interface between Ir(111) and CaWO4(001); ML-r²SCAN+rVV10 with HSE06 band edges; n-type SBH: 1.72 eV
glassy TaGaSe (atomic ratio Ta:Ga:Se = 20:6:74); ML-r²SCAN with HSE06's shift (remark: a learned potential made the glass; this method failed a lab check); predicted Tauc gap energy ET: 1.60 eV
amorphous Si46Ge29Zr16Zn9 oxide; ML-r²SCAN+rVV10 (remark: a learned potential made the glass); Young's modulus (Y): 63 GPa
triclinic Bi8Se3O9 (01-1) in No. 2, from the bulk band edges; ML-HSE06 hybrid DFT; VBM depth below vacuum: 5.12 eV